Sr3P3N7 (space group P2/c) | ML-r²SCAN | Pugh's ratio B/G: 1.91
AgAu2Sr2 (space group C2/m) | ML-r²SCAN | smallest principal value of unscreened ħω_p: 3.00 eV
Nb2CrC2 (space group P4_2/mnm) | ML-r²SCAN | stiffness coefficient c33: 448 GPa
Sc3YCu (space group Pmmn) | ML-r²SCAN | reflectivity for light of wavelength 650 nm: 53.6 %
Ca2BiHfO6 (space group R3), at 300 K | ML-r²SCAN | Λ_median of heat-carrying phonons: 49 nm
Rb4Cd3I10 (space group I4/mmm) | ML-r²SCAN+U+rVV10 | net magnetization: 0.000 μB/atom
MgPtF6 (space group R-3), temperature: 300 K | ML-r²SCAN+U | heat-capacity-weighted mean anharmonic linewidth relative to frequency (%): 1.99
ZrPtCuAl (space group F-43m) | ML-r²SCAN | real part of the dielectric function at 633 nm: 2.4
K20RbTl3I24 (space group P-4m2) | ML-r²SCAN + SOC | spin-splitting coefficient αVB: 0.0700 eV Å
PdMg2In (space group F-43m) | ML-r²SCAN | imaginary part of the interband dielectric function at 3 eV: 12.8
Zr2Se (100)/SrSn2As2 (0001) interface | ML-r²SCAN+rVV10 | contact potential difference Φ(Zr2Se) − Φ(SrSn2As2): 0.14 eV
ordered Na0.5K0.5F2 (100) (space group I4/mcm), from the bulk band edges | ML-HSE | CBM depth below vacuum: 5.34 eV